Estimates, from a fitted model

For each compound: ML-estimated band-gap energy [eV]; ML-estimated ε_∞; ML-estimated characteristic Debye temperature [K]; ML-estimated thermal conductivity [W/(cm K)]; ML-estimated formation enthalpy [eV per atom]
Cd3Bi2(OCl4)2 | 3.50 4.08 177 0.0058 -1.3
Ge3As2 | 0.78 20.9 298 0.067 -0.05
Pb0.9Ba0.1S | 0.93 14.2 197 0.0083 -0.67
Sr1.88Nb15O30.08Se1.92 | 0.58 8.7 478 0.0215 -2.8
Ag7AsO6 | 1.46 5.3 200 0.0104 -0.53
Eu0.85Dy0.15O | 0.89 7.5 343 0.0195 -3.2
K3.9Na0.1CdP2 | 1.46 4.83 199 0.0136 -0.46
Bi0.46S0.22Sb1.54Se2.78 | 1.00 16.2 174 0.0060 -0.26
Ga0.68Sb1.32Se0.3 | 0.64 13.7 227 0.0242 -0.26
AgAl2AsS2 | 2.26 6.2 296 0.0143 -0.8
Na3Cd3AsP2 | 0.84 9.6 269 0.0168 -0.47
Cs3SrIO6 | 3.17 3.17 221 0.0073 -1.7
Pr2Ge3.98Al0.5O2.02N3.5 | 2.21 6.5 375 0.0300 -1.3
Ge0.1Mn0.9Se0.9S0.1 | 2.03 7.8 247 0.0136 -0.76
Tl0.6Cs0.4HS [I4/m] | 2.67 4.51 126 0.0062 -0.50
NaSr0.85Ca0.15P | 1.80 6.7 336 0.0174 -1.0
Ga0.4In0.6N | 1.61 6.0 459 0.314 -0.32
PbB2Mn2O6 | 3.30 3.71 383 0.0212 -2.2
Ca0.02Cd0.98GeO3 | 3.86 3.78 434 0.060 -1.8
CsZr0.6W1.4O6 | 3.49 3.94 293 0.0154 -2.6
CrK3C6O6 | 2.82 2.74 318 0.0231 -1.2
Ba2Sn0.94Ge0.06Se2S2 | 2.27 5.3 186 0.0081 -1.6
Cs2AgBi0.16Sb0.84Br6 | 2.14 4.97 139 0.00362 -1.2
Ti0.9Hf0.1SiRu2 | 0.22 24.5 527 0.106 -0.9
Cd0.6Zn0.4SiN2 | 3.51 4.78 601 0.092 -0.8
Bi4Be4Li2O11 | 3.13 4.41 322 0.0214 -2.0
MgBa2Te3 | 2.63 5.9 175 0.0108 -1.7
Hg0.06Cd0.94Te | 1.25 7.4 157 0.0221 -0.49
monoclinic Nb2SiTe3.8Au0.2 [#14] | 0.27 17.7 214 0.0126 -0.54
K3Y0.03Gd2.97S16P4 | 3.14 4.86 231 0.0111 -1.3
Na0.8Li0.2Br | 6.84 2.68 220 0.0140 -1.9
VLa3Br2O6 | 2.96 4.10 302 0.0242 -3.3